Output of a DFT surrogate (not simulated directly):

ML-r²SCAN+rVV10 with HSE06 band edges predicts that the Ni (111)–1L-GeS interface (remark: this method failed a lab check) has a barrier height Φ_Bn of 0.93 eV. ML-DD-RSH-CAM predicts that a vanadium atom occupying an yttrium lattice site in YOF (yttrium oxyfluoride) (P4/nmm) (remark: further charges may be stable) has a charge-state transition level (0/−) referenced to the VBM of 4.77 eV. ML-r²SCAN+rVV10 predicts that BaSrTe2O2 (C2/c) has a conduction-band effective mass of 0.37 m₀. ML-r²SCAN+rVV10 with HSE06 band edges gives the selenium vacancy (VSe) in SiSe2 (silicon diselenide) (P21/c) (in the growth limit that most favours this defect) (remark: further charges may be stable) a defect formation energy E^f for a mid-gap Fermi level of 1.29 eV. ML-r²SCAN+rVV10 gives a film of B1 NdS (100) on cubic BaZrO3 (110) (remark: this method failed a lab check) an ideal work of separation of 1.13 J/m^2. ML-r²SCAN predicts that ordered PtSn0.5Ge0.5 (P-6m2) has a predicted electronic band gap of 0.00 eV. ML-r²SCAN predicts that Ru13Ir14 (Fm-3m) has a bulk modulus B of 361 GPa. ML-r²SCAN+rVV10 gives amorphous Nb12Te88 (remark: a learned potential made the glass) a volumetric mass density of 5.64 g/cm³. ML-r²SCAN gives Mg3Rh4B2 (P2/m) a shear modulus G of 72 GPa. ML-r²SCAN+rVV10 predicts that LuHCl (2L) (remark: this method failed a lab check) has a W_sep of 0.236 J/m^2. ML-r²SCAN predicts that F and Se on each other's sites in AlSeF (P4/nmm) (charge: 0) has a formation energy of a close antisite pair of 2.64 eV. ML-r²SCAN predicts that amorphous Zr68W20Si12 (remark: a learned potential made the glass) has a volumetric mass density of 8.26 g/cm³. ML-r²SCAN gives Y6Ti7Ni2N11 (P63) a shear modulus G of 111 GPa. ML-HSE06 with spin–orbit coupling predicts that the interface of GaAs with InxAl1−xP (x = 0.75), (001) orientation, at the in-plane lattice constant of InP (remark: this method failed a lab check) has a valence band offset of the first layer with respect to the second layer of 0.66 eV. ML-r²SCAN predicts that Cu9Ge5Ir2 (I-4) has an electrical resistivity at 300 K of 51 micro-ohm cm. ML-r²SCAN gives a (102) slab of Sc4Pd3Ti16 (P4/mmm) a work function of 3.66 eV.